Machine-learning estimates, not calculations

Task: estimate the ML-DFT (r2SCAN) result for interstitial N diffusion in stannic oxide (SnO₂) in P4₂/mnm, #136 (rutile, q = -3).
Answer: migration barrier 1.39 eV

Task: estimate the estimated DFT (r2SCAN) result for interstitial Fe diffusion in ordered Hf₀.₅Zr₀.₅O₂ in Pc, #7 (ordered ferroelectric, q = +4).
Answer: migration barrier 2.49 eV

Q: What does ML-hybrid DFT (HSE06) give for interstitial C diffusion in hafnium orthosilicate (HfSiO₄) in I4₁/amd, #141 (zircon-type, q = +2)?
A: The migration barrier is 2.05 eV.

Q: What does ML-predicted DFT (r2SCAN) give for interstitial Ru diffusion in aluminium oxide (Al₂O₃) in C2/m, #12 (θ-phase, q = 0)?
A: The migration barrier is 0.66 eV.

Q: What does estimated hybrid DFT (HSE06) give for interstitial Pd diffusion in titania (TiO₂) in I4₁/amd, #141 (anatase, q = 0)?
A: The migration barrier is 0.93 eV.

Task: estimate the ML-estimated hybrid DFT (HSE06) result for Ga migration by the interstitial mechanism in In2O3 in Ia-3 (bixbyite, charge +3).
Answer: migration barrier 1.17 eV

Q: What does ML-DFT (r2SCAN) give for diffusion of the Cu_Al-V_Al complex in aluminium (Al) in Fm-3m, #225 (fcc)?
A: The migration barrier is 0.8 eV.

Q: What does ML-predicted DFT (r2SCAN) give for interstitial In diffusion in dicopper oxide (Cu₂O) in Pn-3m, #224 (cuprite, q = +3)?
A: The migration barrier is 0.56 eV.